Surrogate-model predictions

[estimated r2SCAN+rVV10] F-43m CdTe(110) on Pm-3m KHgF3(110): separation work = 0.83 J/m²
[estimated r2SCAN+rVV10] lead iodide (0001) [4H polytype] covered by potassium magnesium fluoride (100): separation work = 0.19 J/m²